Estimated by a model fitted to DFT

| Crystal | Functional | Remark | Work of interfacial separation [J/m²] |
|---|---|---|---|
| Pnnm Ti2Se(110) on Fm-3m Th(111) | ML-estimated r²SCAN+rVV10 | - | 2.53 |
| Fm-3m Ac(110) on Im-3m Ta(110) | ML-estimated r²SCAN+rVV10 | - | 2.26 |
| BaNb4O6(001) on an Ir(100) substrate | ML-estimated r²SCAN+rVV10 | - | 2.65 |
| Ti3Al(10-10) on a Dy(10-10) substrate | ML-estimated r²SCAN+rVV10 | - | 2.85 |
| Ir2P(110) on an AlP(100) substrate | ML-estimated r²SCAN+rVV10 | this method failed a lab check: work of separation | 3.04 |
| LaCd(100) on a CaCN2(01-12) substrate | ML-estimated r²SCAN+rVV10 | this method failed a lab check: work of separation | 0.75 |
| PtIn2(110) on a hexagonal La(0001) substrate | ML-estimated r²SCAN+rVV10 | - | 2.46 |
| Cu2GeTe3(101) on a Ho2O2Se(0001) substrate | ML-estimated r²SCAN+rVV10 | this method failed a lab check: work of separation | 0.57 |
| Fd-3m HfMo2(111) on Pnma BaCl2(001) | ML-estimated r²SCAN+rVV10 | this method failed a lab check: work of separation | 0.99 |
| Cmcm Zr3AlN(010) on Pm-3m PrHg(110) | ML-estimated r²SCAN+rVV10 | - | 2.5 |
| Y2C(0001) on a rhombohedral Al2O3(0001) substrate | ML-estimated r²SCAN+rVV10 | this method failed a lab check: work of separation | 1.87 |
| P21/c Pd7Se2(10-1) on Fm-3m MgS(100) | ML-estimated r²SCAN+rVV10 | this method failed a lab check: work of separation | 1.05 |
| P63/mcm Ti5Si3(0001) on P-3m1 Ge2Sb2Te5(0001) | ML-estimated r²SCAN+rVV10 | this method failed a lab check: work of separation | 2.14 |
| NiAs(10-11) on a CaSO4(001) substrate | ML-estimated r²SCAN+rVV10 | this method failed a lab check: work of separation | 0.45 |
| PrHg(100) on a Li2PdO2(001) substrate | ML-estimated r²SCAN+rVV10 | this method failed a lab check: work of separation | 2.57 |
| Hf5Te4(110) on an As(0001) substrate | ML-estimated r²SCAN+rVV10 | - | 0.66 |